Estimates for ideal, clean interfaces

{"formula": "Cmcm ZrGe2(010) on Pna21 MgGeN2(010)", "xc": "ML-predicted r2SCAN+rVV10", "remark": "this method failed a lab check: work of separation", "work of separation [J/m2]": 2.68}
{"formula": "film of orthorhombic Ga (111) on monoclinic Ni3Sn4 (20-1)", "xc": "ML-predicted r2SCAN+rVV10", "work of separation [J/m2]": 2.07}
{"formula": "Pm-3n W(100) on Pm-3n V3Sn(100)", "xc": "ML-predicted r2SCAN+rVV10", "work of separation [J/m2]": 6.01}
{"formula": "film of cubic TmTl (110) on cubic Bi2Ru2O7 (110)", "xc": "ML-predicted r2SCAN+rVV10", "work of separation [J/m2]": 3.79}
{"formula": "P21/c Pb2O3(10-1) on Fm-3m NaCl(100)", "xc": "ML-predicted r2SCAN+rVV10", "work of separation [J/m2]": 0.38}
{"formula": "film of hexagonal YCu5 (10-10) on orthorhombic Pd3Te2 (010)", "xc": "ML-predicted r2SCAN+rVV10", "work of separation [J/m2]": 2.83}
{"formula": "film of monoclinic HfZrO4 (001) [ferroelectric hafnia (100)] on orthorhombic SrN6 (011)", "xc": "ML-predicted r2SCAN+rVV10", "work of separation [J/m2]": 0.72}
{"formula": "Pm-3m YbIn(100) on C2/m Pt3Si(10-1)", "xc": "ML-predicted r2SCAN+rVV10", "work of separation [J/m2]": 3.33}
{"formula": "film of cubic ThO2 (110) on cubic NiO (100)", "xc": "ML-predicted r2SCAN+rVV10", "work of separation [J/m2]": 1.14}
{"formula": "film of orthorhombic TiGe2 (111) on orthorhombic InSbS3 (001)", "xc": "ML-predicted r2SCAN+rVV10", "remark": "this method failed a lab check: work of separation", "work of separation [J/m2]": 0.53}
{"formula": "film of cubic CsPbBr3 (110) on cubic SnF3 (110)", "xc": "ML-predicted r2SCAN+rVV10", "work of separation [J/m2]": 0.37}
{"formula": "film of cubic ScAl3 (100) on tetragonal AlInAs2 (100) [zincblende (110)]", "xc": "ML-predicted r2SCAN+rVV10", "remark": "this method failed a lab check: work of separation", "work of separation [J/m2]": 1.36}